Machine-learning estimates, not calculations

With estimated r²SCAN+rVV10, we obtain for a film of trititanium aluminide (0001) on indium vanadate (010) (remark: this method failed a lab check: work of separation) a work of separation of 3.56 J m⁻².
With estimated r²SCAN+rVV10, we obtain for Pa-3 PdSb2(100) on Pm-3m Sc3InN(110) a work of separation of 2.23 J m⁻².
With estimated r²SCAN+rVV10, we obtain for Fm-3m Cu(100) on F-43m InP(110) (remark: this method failed a lab check: work of separation) a work of separation of 1.73 J m⁻².
Calculations on Pbcn Mo2C(010) on R-3m KLaTe2(10-11) with estimated r²SCAN+rVV10 (remark: this method failed a lab check: work of separation) yield a work of separation of 1.45 J m⁻².
With estimated r²SCAN+rVV10, we obtain for C2/c Y2GeO5(20-1) on C2/c Nb2O5(001) a work of separation of 1.56 J m⁻².
Calculations on a film of titanium diboride (0001) on NdHg(111) with estimated r²SCAN+rVV10 yield a work of separation of 3.74 J m⁻².
Calculations on a barium(110)/strontium oxide (001) (rock salt structure) stack with estimated r²SCAN+rVV10 (remark: this method failed a lab check: a work of adhesion's change between two substrates) yield a work of separation of 0.45 J m⁻².
Calculations on a film of tantalum diarsenide (101̄) on TmAu(111) with estimated r²SCAN+rVV10 yield a work of separation of 2.48 J m⁻².
With estimated r²SCAN+rVV10, we obtain for a cobalt(0001)/dimolybdenum boride (101) (CuAl2 structure) stack (remark: this method has passed no lab check, and failed one on pairs that react) a work of separation of 4.48 J m⁻².
Calculations on Fm-3m SnF3(100) on Cmcm SnSe(010) with estimated r²SCAN+rVV10 yield a work of separation of 0.21 J m⁻².
Calculations on a film of niobium-germanium(111) on cobalt disilicide (111) with estimated r²SCAN+rVV10 yield a work of separation of 4.1 J m⁻².
Calculations on Fm-3m Ca(111) on Pnma TaVO5(010) with estimated r²SCAN+rVV10 (remark: this method failed a lab check: work of separation) yield a work of separation of 2.5 J m⁻².
With estimated r²SCAN+rVV10, we obtain for a film of YAg(100) on dysprosium(0001) a work of separation of 2.31 J m⁻².
Calculations on a film of scandium nitride (100) on magnesium tetraboride (101) with estimated r²SCAN+rVV10 yield a work of separation of 2.36 J m⁻².
Calculations on a film of tungsten diboride (0001) on rhombohedral gallium oxide (0001) with estimated r²SCAN+rVV10 (remark: this method failed a lab check: work of separation) yield a work of separation of 2.93 J m⁻².
Calculations on a film of FeAl₃Si₂(110) on titanium monoxide (001) with estimated r²SCAN+rVV10 yield a work of separation of 2.33 J m⁻².
With estimated r²SCAN+rVV10, we obtain for a film of dicobalt silicide (001) on LaCu₂(101̄1) a work of separation of 2.98 J m⁻².
With estimated r²SCAN+rVV10, we obtain for a film of Co₂MnSi(110) on tantalum(100) a work of separation of 4.23 J m⁻².
With estimated r²SCAN+rVV10, we obtain for P63/mmc Cd(0001) on P-6m2 GaSe(0001) (remark: this method failed a lab check: work of separation) a work of separation of 0.36 J m⁻².
Calculations on Pm-3m VTc(100) on P-3m1 Ge2As2Te5(0001) with estimated r²SCAN+rVV10 (remark: this method failed a lab check: work of separation) yield a work of separation of 2.39 J m⁻².
Calculations on a ruthenium aluminide (110)/Ti-ended titanium aluminum carbide 312 (0001) (312 MAX structure) stack with estimated r²SCAN+rVV10 (remark: this method has passed no lab check, and failed one on pairs that react) yield a work of separation of 4.9 J m⁻².
Calculations on a film of barium triselenide (100) on RbTbS₂(0001) with estimated r²SCAN+rVV10 yield a work of separation of 0.43 J m⁻².
With estimated r²SCAN+rVV10, we obtain for a film of SrHg(110) on aluminum antimonide (110) (remark: this method failed a lab check: work of separation) a work of separation of 1.25 J m⁻².
With estimated r²SCAN+rVV10, we obtain for P63mc CdSe(10-10) on I4/mcm BaTe2(100) a work of separation of 0.8 J m⁻².
Calculations on Pnma Cr3C2(001) on I4/mmm SrGa4(101) with estimated r²SCAN+rVV10 yield a work of separation of 2.97 J m⁻².
With estimated r²SCAN+rVV10, we obtain for F-43m GaAs(100) on I4/mmm Sr2ZnN2(001) a work of separation of 1.45 J m⁻².
With estimated r²SCAN+rVV10, we obtain for a film of tungsten carbide (101̄1) on sodium(111) a work of separation of 1.3 J m⁻².
With estimated r²SCAN+rVV10, we obtain for Fm-3m HoTe(100) on Pnma Cr3C2(101) a work of separation of 2.29 J m⁻².
With estimated r²SCAN+rVV10, we obtain for P63/mmc BN(0001) on Fm-3m Xe(111) a work of separation of 0.17 J m⁻².
Calculations on a film of LuMg(100) on indium fluoride (101̄4) with estimated r²SCAN+rVV10 (remark: this method failed a lab check: work of separation) yield a work of separation of 4.98 J m⁻².
Calculations on Im-3m Na(100) on F-43m ScNiSb(110) with estimated r²SCAN+rVV10 (remark: this method failed a lab check: work of separation) yield a work of separation of 1.08 J m⁻².
With estimated r²SCAN+rVV10, we obtain for a film of tantalum arsenide (103) on lutetium(101̄0) a work of separation of 3.01 J m⁻².